A fitted model's guesses (not calculations)

compound & symmetry & system & method & remark & result \\
\hline
amorphous niobium-lead-tin-tellurium (29 at.% Nb, 9 at.% Pb, 3 at.% Sn and 59 at.% Te) & - & - & ML-r²SCAN with HSE06's shift & a learned potential made the glass; this method failed a lab check & predicted Tauc gap 1.17 eV \\
Y$_6$Tb$_4$Te$_{15}$ & C2/m & at 300 K & ML-r2SCAN & - & isotopically pure lattice thermal conductivity 1.98 W/(m K) \\
ZrIr$_2$ in contact with ZnTe (001) & - & - & ML-r2SCAN & - & interface energy 0.92 J/m² \\
NiEu$_2$BaO$_5$ & Immm & - & ML-r²SCAN+U & - & predicted band gap 0.09 eV \\
Ba2La2O5 & P-3m1 & - & ML-r2SCAN & without LO-TO splitting & highest zone-center phonon 494 cm-1 \\
nickel metaphosphate(101) surface & C2/c & from the bulk band edges & ML-HSE06 & - & ionization potential 9.70 eV \\
a-Zn$_{24.2}$Sn$_{7.8}$Ga$_{6.5}$In$_{4.8}$O$_{56.7}$ & - & - & ML-r2SCAN & a learned potential made the glass & static dielectric constant 13.8 \\
Pt(111) on Si-ended W5Si3(110) (W5Si3 structure) & - & - & ML-r²SCAN+rVV10 & this method failed a lab check & work of separation 4.19 J/m² \\